Surrogate-model predictions

formula  space group  case  functional  result
monoclinic ZrO2  P21/c  interstitial F next to interstitial O  estimated HSE06  binding energy (positive if they attract) (between neutral defects) 0.46 eV
alpha-aluminum(III) oxide  -  aluminum-site cadmium complexed with aluminum-site magnesium  surrogate HSE06  binding energy (positive if they attract) (Cd_Al(0) + Mg_Al(-1) → Cd_Al–Mg_Al(-1)) 0.22 eV
zincblende aluminium arsenide  -  aluminum-site tantalum complexed with arsenic-site tellurium  ML-predicted HSE06  binding energy (positive if they attract) (Fermi level at the valence band's top) -0.87 eV
4H-SiC  P63mc  vacancy of Si next to interstitial Cl  surrogate HSE06  binding energy (positive if they attract) (between neutral defects) 5.77 eV
wurtzite aluminium nitride  -  nitrogen-site carbon complexed with aluminum-site phosphorus  ML-estimated HSE06  binding energy (positive if they attract) (Fermi level at mid-gap) 2.39 eV
diamond cubic elemental silicon  -  interstitial potassium complexed with interstitial lithium  estimated HSE06  binding energy (positive if they attract) (K_i(+1) + Li_i(+1) → K_i–Li_i(+2)) -0.27 eV
diamond-cubic Ge  Fd-3m  Zn on Ge's site next to interstitial Na  estimated HSE06  binding energy (positive if they attract) (between neutral defects) 1.46 eV
zincblende zinc monosulfide  -  zinc-site indium complexed with zinc-site rhenium  estimated HSE06  binding energy (positive if they attract) (In_Zn(+1) + Re_Zn(0) → In_Zn–Re_Zn(+1)) 0.16 eV
m-hafnium(IV) oxide  -  hafnium-site sodium complexed with hafnium-site yttrium  estimated HSE06  binding energy (positive if they attract) (Na_Hf(+1) + Y_Hf(-1) → Na_Hf–Y_Hf(0)) 0.63 eV
zinc-blende InP  F-43m  Al on In's site next to Ga on P's site  ML-predicted HSE06  binding energy (positive if they attract) (Al_In(0) + Ga_P(-2) → Al_In–Ga_P(-2)) -0.04 eV
zincblende gallium monophosphide  -  phosphorus-site selenium complexed with interstitial fluorine  estimated HSE06  binding energy (positive if they attract) (Se_P(+1) + F_i(-1) → Se_P–F_i(0)) 0.52 eV
zircon-type hafnium(IV) silicate  -  hafnium-site zirconium complexed with a hafnium monovacancy  ML-estimated HSE06  binding energy (positive if they attract) (Fermi level at the conduction band's bottom) -1.01 eV
α-quartz SiO2  P3221  C on Si's site next to Y on Si's site  surrogate HSE06  binding energy (positive if they attract) (C_Si(+1) + Y_Si(+1) → C_Si–Y_Si(+2)) 0.99 eV
Si2N2O  Cmc21  Cd on Si's site next to interstitial Be  ML-estimated HSE06  binding energy (positive if they attract) (Cd_Si(-2) + Be_i(0) → Cd_Si–Be_i(-2)) 0.72 eV
ordered Hf0.5Zr0.5O2  Pc  zirconium-site aluminum complexed with interstitial sodium, atomically ordered alloy  ML-HSE06  binding energy (positive if they attract) (between neutral defects) 5.18 eV
zincblende gallium monoarsenide  F-43m  gallium-site beryllium complexed with gallium-site carbon  ML-estimated HSE06  binding energy (positive if they attract) (Be_Ga(-1) + C_Ga(+1) → Be_Ga–C_Ga(0)) 0.25 eV
zincblende Si0.5Ge0.5  -  silicon-site calcium complexed with interstitial manganese, atomically ordered alloy  ML-HSE06  binding energy (positive if they attract) (Ca_Si(-2) + Mn_i(+1) → Ca_Si–Mn_i(-1)) 1.08 eV
zincite (zinc monoxide)  -  oxygen-site fluorine complexed with zinc-site titanium  ML-HSE06  binding energy (positive if they attract) (Fermi level at the conduction band's bottom) -0.71 eV
tetragonal strontium titanium trioxide  I4/mcm  titanium-site sodium complexed with titanium-site silicon  ML-predicted HSE06  binding energy (positive if they attract) (Na_Ti(-1) + Si_Ti(0) → Na_Ti–Si_Ti(-1)) 0.37 eV
ZnTe  F-43m  Sc on Zn's site next to interstitial C  surrogate HSE06  binding energy (positive if they attract) (Sc_Zn(+1) + C_i(-1) → Sc_Zn–C_i(0)) 0.86 eV
diamond (carbon)  -  substitutional nitrogen dopant complexed with interstitial lithium  ML-HSE06  binding energy (positive if they attract) (Fermi level at the conduction band's bottom) 2.69 eV
fluorite ceric oxide  -  cerium-site magnesium complexed with cerium-site scandium  estimated HSE06  binding energy (positive if they attract) (Mg_Ce(0) + Sc_Ce(-1) → Mg_Ce–Sc_Ce(-1)) 0.73 eV
wurtzite gallium mononitride  -  gallium-site germanium complexed with interstitial oxygen  ML-estimated HSE06  binding energy (positive if they attract) (Fermi level at the valence band's top) -0.32 eV
rutile germanium(IV) oxide  -  germanium-site copper complexed with oxygen-site selenium  ML-predicted HSE06  binding energy (positive if they attract) (Cu_Ge(+1) + Se_O(+2) → Cu_Ge–Se_O(+3)) 4.06 eV